At the ML-r2SCAN meta-GGA level, YMn3Zn2Ge4 [Amm2, orthorhombic] shows a maximum spin moment within an atomic sphere of 3.44 μB.
At the ML-r2SCAN meta-GGA level, WSi2Mn [Cmcm, orthorhombic] shows a maximum spin moment within an atomic sphere of 2.28 μB.
At the ML-r2SCAN meta-GGA level, CeAl2Si2 [I4/mmm, tetragonal] shows a maximum spin moment within an atomic sphere of 0.91 μB.
At the ML-r2SCAN meta-GGA level, ScCo6Al5 [Cmmm, orthorhombic] shows a maximum spin moment within an atomic sphere of 0.69 μB.